Estimated by a model fitted to DFT

Ta (Im-3m), Mg migration by the vacancy mechanism, bcc, on Ta's site, paired with a vacancy of Ta | estimated r2SCAN | migration barrier: 0.82 eV
monoclinic gallium oxide, As-C pair (As_Ga–C_Ga) | ML-HSE06 | E_bind for As_Ga^{+2} + C_Ga^{+1} -> (As_Ga–C_Ga)^{+3} (positive = bound): 0.11 eV
zircon-type ZrSiO4, K-N pair (K_i–N_i) | ML-estimated HSE06 | E_bind for K_i^{+1} + N_i^{-2} -> (K_i–N_i)^{-1} (positive = bound): 1.37 eV
magnesium oxide (MgO), interstitial Ba (Ba_i) diffusion, charge state +2 | ML-HSE06 | migration barrier: 2.42 eV
gallium nitride (GaN), Mo-O pair (Mo_Ga–O_N) | estimated HSE06 | E_bind for neutral pair from neutral constituents (positive = bound): 0.55 eV
anatase titanium dioxide (I4_1/amd, no. 141), Ca-Sn pair (Ca_Ti–Sn_Ti) | ML-estimated HSE06 (remark: shallow levels aren't counted) | (+1/0) charge transition level above the VBM: 0.77 eV
zinc-blende SiGe (F-43m), interstitial Cr next to interstitial O, an ordered alloy | surrogate HSE06 (remark: shallow levels aren't counted) | (+2/+1) charge transition level above the VBM: 0.14 eV
rutile GeO2 (P42/mnm), Li on Ge's site next to Nb on Ge's site | ML-predicted HSE06 (remark: shallow levels aren't counted) | (+1/0) charge transition level above the VBM: 0.49 eV
hafnium oxide (HfO2) (Pca2_1, no. 29), W-W pair (W_Hf–W_Hf) | estimated HSE06 (remark: shallow levels aren't counted) | (-4/-6) charge transition level above the VBM: 5.55 eV
diamond cubic Si (Fd-3m), C on Si's site next to P on Si's site | ML-estimated HSE06 (remark: shallow levels aren't counted) | (0/-1) charge transition level below the CBM: 0.25 eV
4H-silicon carbide, vacancy-mediated Na diffusion on the Si sublattice, charge state +1 | ML-estimated HSE06 | migration barrier: 4.87 eV
alpha-quartz silica, Al-K pair (Al_Si–K_Si) | estimated HSE06 | E_bind for Al_Si^{-1} + K_Si^{+1} -> (Al_Si–K_Si)^{0} (positive = bound): 1.89 eV